crystal  space group  method  total magnetic moment per atom [μB per atom]
CuZnInS3  No. 2  ML-HSE06  0.00